ML-r2SCAN+rVV10 predicts that AsCa4 (No. 221) has a reflectance (dip in reflectance) of 29.1 %.

ML-r²SCAN predicts that Ge2Mn3O10 (No. 8) has a hole density of states mass of 5.4 m_e.

ML-r²SCAN gives Ca6PtZn (No. 38) a permittivity at 633 nm (ε2) of 5.8.

ML-r²SCAN gives CsTh2Cr3Ge2Te7 (P1) a highest phonon frequency of 241 cm-1.

ML-r²SCAN gives PdSb2Zr (No. 129) an interband ε2 (0.5 eV) of 56.

ML-r2SCAN+rVV10 with HSE06 band edges predicts that a Mn-on-W substitution in SSeW (No. 164) (in the growth that favours it most) (remark: further charges may be stable) has a formation energy with Fermi level at valence band top (charge +1) of 1.77 eV.

ML-r²SCAN gives MgZn3O4 (Pmn21) (at 300 K) a median speed (heat carriers) of 2.86 km/s.

ML-r²SCAN gives the (010) face of DyFe2Si2 (No. 7) a tensile surface stress averaged over directions of 0.56 N/m.

ML-r²SCAN gives KGaGeO4 (I-4) a largest longitudinal e of 0.35 C/m².

ML-r2SCAN+U gives LiCdCrF6 (P321) a mean field temperature of 2.05 K.

ML-r²SCAN predicts that O12Sn2Ta5 (No. 2) has a cohesive energy of 6.86 eV/atom.

ML-r²SCAN predicts that IrRbSi (No. 129) has a states at Fermi level of 0.205 per eV per atom.

ML-r²SCAN gives As5Mn2Ni2Ta (No. 127) an interband ε2 (1.25 eV) of 32.0.

ML-r²SCAN predicts that BeCZn (No. 216) has a volume of 9.24 Å³/atom.

ML-r²SCAN gives As2Ga7La4Pd7 (No. 111) a universal anisotropy index of 0.80.

ML-r²SCAN gives Au9Fe2Li (No. 123) a lead of parallel spins over the best other order of -43 meV per magnetic atom.